Properties predicted by machine learning for possibly hypothetical materials (not first-principles results)

At the ML-r2SCAN+rVV10 level, P63/mmc Zr(0001) on R-3m TlBiS2(0001) (remark: this method failed a lab check) shows a work of separation per unit area of 2.13 J/m2. According to ML-r2SCAN+rVV10, C2H2BrN3 (space group Pca21) has an effective mass of electrons of 4.5 m₀. According to ML-r2SCAN+rVV10, ML tin selenide supported on HfSiS has an unrelaxed work of adhesion of 0.38 J/m2. According to ML-BEEF-vdW, on RPBE's structures, the (20-21) surface of Mn6Ga5 (space group P63/mmc) has a BEEF-vdW-computed energy of adsorption for CO of -1.47 eV. According to ML-r2SCAN, the (0 1 0) surface of Ga3TiO6 (space group P-1) has an E_surf of 0.80 J/m2. According to ML-r2SCAN+rVV10, the molybdenum(110)–Ti-terminated Ti2AlC(0001) (211 MAX type) interface (remark: this method failed a lab check) has an interface separation energy of 5.19 J/m2. According to ML-r2SCAN, Sc5Pd6Zn (space group Immm) has a Drude plasma frequency of 4.94 eV. At the ML-r2SCAN with HSE06 band edges level, YNi on AlN(10-10) (remark: this method failed a lab check) shows a Schottky barrier height for electrons of 2.62 eV. According to ML-r2SCAN+rVV10, the (10-17) surface of RbZn4Cu6As5 (space group R-3m) has an E_surf of 0.70 J/m2. At the ML-r2SCAN with HSE06 band edges level, silicon(111) with a trinickel boride overlayer (remark: this method failed a lab check) shows a Schottky barrier height for electrons of 0.57 eV. At the ML-r2SCAN level, the (1 0 0) surface of In4GaBi2AuSe12 (space group P1) shows an ionization energy of 5.76 eV. According to ML-r2SCAN+rVV10 with HSE06 band edges, the titanium diantimonide (112) [I4/mcm]/MgPSe3(0001) [R-3] interface (remark: this method failed a lab check) has a Schottky barrier height for electrons of 1.05 eV. According to ML-r2SCAN, Pb2MgReO6 (space group Fm-3m) has a modulus of rigidity of 66 GPa. According to ML-r2SCAN, a neutral Fe vacancy in FeNi4 (space group I4/m) (Fe-rich) has a formation energy of 2.02 eV. At the ML-r2SCAN level, the neutral Rh vacancy in Ti2Rh2Sn (space group P4/mbm) (Rh-rich chemical potentials) shows a formation energy of 2.14 eV. According to ML-r2SCAN, Ra3S2O2 (space group P3) (absolute temperature 300 K) has a kL (no isotope scattering) of 1.54 W m⁻¹ K⁻¹. According to ML-r2SCAN+rVV10, amorphous Ti66Si28Ba6 oxynitride with 62% N (remark: a learned potential made the glass) has a Young's modulus E of 146 GPa. According to ML-HSE06, glassy Si0.43La0.31Sc0.26Ox (remark: a learned potential made the glass) has an estimated bandgap with tail states of 5.68 eV. At the ML-r2SCAN level, yttrium oxytelluride (space group I4/mmm) (remark: without LO-TO splitting) shows a highest Γ-point phonon frequency of 510 cm-1. At the ML-r2SCAN+rVV10 level, the CuAu(101)–Ta-terminated Ta2AlC(0001) (211 MAX type) interface (remark: this method failed a lab check) shows an interface separation energy of 4.20 J/m2. According to ML-r2SCAN, melt-quenched amorphous Ni–Al–Nb–W (52 at.% Ni, 29 at.% Al, 14 at.% Nb and 5 at.% W) (remark: a learned potential made the glass) has a formation energy per atom of -0.28 eV per atom. According to ML-r2SCAN, LaMg on amorphous Al2O3 (remark: a learned potential made the glass) has an unrelaxed W_sep of 2.63 J/m2. According to ML-HSE06, Na16ZrGeS6O6 (space group P-1) has an estimated bandgap of 3.47 eV. According to ML-r2SCAN+rVV10, the neutral Se vacancy in BeHgZn2Se4 (space group I-42m) (Se-rich chemical potentials) has a formation energy of 2.30 eV. According to ML-r2SCAN, ordered CoGa0.5Al0.5 (space group P4/mmm) has a K0 of 180 GPa. According to ML-r2SCAN with HSE06 band edges, aluminum nitride (000-1) with a vanadium overlayer (remark: this method failed a lab check) has a Schottky barrier height for electrons of 1.61 eV. According to ML-r2SCAN+rVV10, double-layer LuSBr (remark: this method failed a lab check) has a separation energy per unit area of 0.220 J/m2. At the ML-HSE06 + SOC level, In0.9375Ga0.0625As0.9375Sb0.0625/In0.0625Al0.25Ga0.6875As0.4375Sb0.5625 on InAs0.1875P0.8125(001) (remark: this method failed a lab check) shows a conduction-band edge of In0.0625Al0.25Ga0.6875As0.4375Sb0.5625 above that of In0.9375Ga0.0625As0.9375Sb0.0625 of 0.86 eV. At the ML-HSE06 level, zinc hexafluoroantimonate (space group C2) shows an estimated bandgap of 6.36 eV. According to ML-r2SCAN, Nb2Fe4CoC8 (space group P-1) has a modulus of rigidity of 133 GPa. At the ML-r2SCAN level, the (0 1 1) surface of CuZn2GaSe4 (space group P2221) shows an E_surf of 0.43 J/m2. According to ML-r2SCAN+rVV10, ML titanium trisulfide supported on aluminum(111) has an unrelaxed work of adhesion of 1.41 J/m2.